Surrogate-model predictions

Within estimated DFT-HSE06, a pair made of a Ga vacancy defect and Hf replacing Ga in gallium nitride (remark: shallow levels aren't counted) is found to have a (−1/−2) charge transition level above the VBM of 1.83 eV.
Cr<sub>i</sub> migration in tetragonal tin monoxide (No. 129) (tetragonal, charge state +1) was studied in ML-estimated DFT-r2SCAN, where its migration barrier equals 0.64 eV.
Within ML-predicted DFT-HSE06, a pair made of Sn replacing Si and Se replacing O in low quartz (silica) is found to have an E<sub>bind</sub> (Se<sub>O</sub><sup>0</sup> + Sn<sub>Si</sub><sup>0</sup> → (Se<sub>O</sub>-Sn<sub>Si</sub>)<sup>0</sup>, energy cost of separating the pair) of 0.57 eV.
Within surrogate DFT-HSE06, a pair made of Hf replacing Si and Ga replacing Si in sinoite (disilicon dinitride oxide) is found to have an E<sub>bind</sub> (Ga<sub>Si</sub><sup>-1</sup> + Hf<sub>Si</sub><sup>-2</sup> → (Ga<sub>Si</sub>-Hf<sub>Si</sub>)<sup>-3</sup>, energy cost of separating the pair) of -0.94 eV.
Within surrogate DFT-HSE06, a pair made of the Mn interstitial and Be at a substitutional site in cubic diamond (carbon) is found to have an E<sub>bind</sub> (Be<sub>C</sub><sup>-1</sup> + Mn<sub>i</sub><sup>+2</sup> → (Be<sub>C</sub>-Mn<sub>i</sub>)<sup>+1</sup>, energy cost of separating the pair) of 5.35 eV.
Within estimated DFT-HSE06, a pair made of Y replacing Si and O replacing N in β-silicon nitride is found to have an E<sub>bind</sub> (O<sub>N</sub><sup>-3</sup> + Y<sub>Si</sub><sup>-1</sup> → (O<sub>N</sub>-Y<sub>Si</sub>)<sup>-4</sup>, energy cost of separating the pair) of -0.59 eV.
A pair made of the Li interstitial and Sn replacing In in bixbyite indium oxide was studied in estimated DFT-HSE06, where its E<sub>bind</sub> (Sn<sub>In</sub><sup>+1</sup> + Li<sub>i</sub><sup>+1</sup> → (Sn<sub>In</sub>-Li<sub>i</sub>)<sup>+2</sup>, energy cost of separating the pair) equals -0.35 eV.
Within ML-DFT-HSE06, Sb on Sn's site next to interstitial F in rutile SnO2 (P42/mnm) (remark: shallow levels aren't counted) is found to have a (+1/0) charge transition level above the VBM of 0.52 eV.